HfZr$_2$P$_6$O$_{21}$ [Pm-3] by ML-DFT-HSE06 => electronic permittivity 2.65
Bi(0001)/Pd-ended PdCoO$_2$(0001) by ML-r2SCAN+rVV10 (remark: this method failed a lab check) => work of separation 2.54 J/m²
Zn0.25Mg0.75S0.4375Te0.5625/ZnTe on GaSb(110) by ML-HSE06 with spin–orbit coupling (remark: this method failed a lab check) => electron barrier from the first layer into the second 0.35 eV
Tl$_2$MoO$_4$(SeO$_3$)$_2$ [P-1] by ML-DFT-r2SCAN => hole mass 3.6 m_e
glassy Ta$_2$O$_5$–Al$_2$O$_3$–ZrO$_2$ (54.3 mol% Ta$_2$O$_5$, 36.2 mol% Al$_2$O$_3$, 9.5 mol% ZrO$_2$) by ML-r2SCAN+rVV10 (remark: a learned potential made the glass) => Young's modulus 105 GPa
C$_5$H$_{10}$N$_2$O$_2$ [P2$_1$/c] by ML-DFT-r2SCAN => mean linear thermal expansion at 300 K 23.8 ppm/K
BiCa$_2$ [P-3m1], (01-12) slab by ML-RPBE => adsorption energy of O by RPBE -2.50 eV
As$_2$SeO$_6$ homobilayer by ML-r2SCAN+rVV10 (remark: this method failed a lab check) => work of separation 0.372 J/m²
tetragonal Ti$_5$Se$_4$(100) on a cubic SrCl$_2$(110) substrate by ML-r2SCAN+rVV10 with HSE06 band edges (remark: this method failed a lab check) => electron barrier 2.01 eV
Er$_4$NiRu$_3$ [P-4] by ML-DFT-r2SCAN (remark: 4f levels left out) => estimated band gap 0.00 eV
lithium digermanate [Ccc2] by ML-r2SCAN and HSE06 => static permittivity 6.05
Ag$_2$CaSnSe$_2$Po$_2$ [P1], (110) slab by ML-r2SCAN+rVV10 => surface energy 0.39 J/m2
Ag2Zn3Ga8 [I-4m2] by ML-DFT-r2SCAN => bulk modulus 71 GPa
Ba$_6$ZrO$_8$ [Fmmm], (001) slab by ML-DFT-r2SCAN => surface energy 0.49 J/m2
Si$_{0.7}$Mg$_{0.3}$O$_{1.03}$N$_{0.44}$/InGaAs$_2$ interface by ML-r2SCAN with hybrid band edges (remark: a learned potential made the glass; this method failed a lab check) => electron barrier 3.57 eV
Na$_3$PaRe$_2$N$_6$ [C2/m] by ML-DFT-r2SCAN => estimated band gap 0.00 eV